Estimates, from a fitted model

For each compound: ML-estimated highest zone-centre phonon frequency [cm⁻¹]; ML-estimated bulk modulus [GPa]; ML-estimated Debye temperature θ_D [kelvins]; ML-estimated volume per atom [Å³]
Br₄N₆O₂ | 1531 8.5 142 21.9
In₀.₂Ba₀.₈MnO₃ | 680 116 396 13.13
Ga₂Hg₅GeSe₁₀ | 280 39.3 170 26.0
TlIn4SbP3As | 329 62 235 27.7
Ba₂CuMoS₆ | 453 48.4 249 23.2
KO8 | 1373 12.9 239 15.19
MgGaSe | 301 46.2 269 22.0
elemental fluorine | 1108 4.01 157 15.15
HN₃ | 3565 9.3 270 10.90
Sr₃MgNb₂Te₉ | 267 34.2 173 31.6
GaCs₁₅P₅Cl₃ | 275 14.1 114 41.4
Rb₂Ce₂GaSe₂N₃ | 608 59 260 22.1
CaNdFe2O5 | 662 135 451 12.19
CPO₄ | 1609 21.1 400 12.58
trigonal NaAg(SN)₂ (No. 163) | 1184 20.6 211 18.56
LaScNb | 218 59 201 25.9
Li₃GaH₆ | 1713 23.9 515 9.34
TaAgOF₄ | 914 41.9 165 13.84
Cd₀.₅₉Mn₀.₄₁Cu₂GeSe₄ | 281 63 229 22.7
Ga₃SbAs₂ | 260 68 312 24.5
NiCrH10O9 | 2984 34.0 427 8.83
Tl₂PdC₂ | 1240 57 181 18.72
ZrEr | 136 61 215 26.7
CrPO | 639 96 488 12.56